Calculated results with some random noise added

formula  symmetry  system  theory  remark  result
InGaZnO₄ (indium gallium zinc oxide)  P2/m, No. 10  Hf dopant on an In site complexed with an O vacancy, modeled as an ordered alloy  approximate HSE06  -  binding energy (positive if they attract) (Hf_In(+1) + v_O(0) → Hf_In–v_O(+1)) -0.17 eV
ordered Hf₀.₅Zr₀.₅O₂  Pc, No. 7  La dopant on a Zr site complexed with interstitial H, modeled as an ordered alloy  approximate HSE06  the host may rearrange around La_Zr–H_i(+2); the host may rearrange around La_Zr(+1)  binding energy (positive if they attract) (La_Zr(+1) + H_i(+1) → La_Zr–H_i(+2)) -0.01 eV
wurtzite gallium(III) nitride  -  Be dopant on a Ga site complexed with a Be dopant on a Ga site  approximate HSE06  -  binding energy (positive if they attract) (Be_Ga(-1) + Be_Ga(-1) → Be_Ga–Be_Ga(-2)) -0.71 eV
cubic diamond (carbon)  -  substitutional Ge complexed with substitutional O  approximate HSE06  -  binding energy (positive if they attract) (Ge_C(0) + O_C(0) → Ge_C–O_C(0)) 2.06 eV
alpha-Al2O3  R-3c  Hf on Al's site next to Zr on Al's site  approximate HSE06  -  transition level above valence band (+1/0) 5.66 eV
anatase titania  -  interstitial Al (Alᵢ) diffusion, q = +3  approximate r²SCAN  -  migration barrier (in all three dimensions) 1.39 eV
cubic yttrium(III) oxide  Ia-3, No. 206  Si dopant on an Y site complexed with a Si dopant on an Y site  approximate HSE06  the host may rearrange around Si_Y–Si_Y(0); the host may rearrange around Si_Y–Si_Y(-2)  transition level above valence band (0/-2) 4.89 eV
baddeleyite (zirconium oxide)  -  Ge dopant on a Zr site complexed with a N dopant on an O site  approximate HSE06  -  binding energy (positive if they attract) (Ge_Zr(-2) + N_O(-1) → Ge_Zr–N_O(-3)) -0.39 eV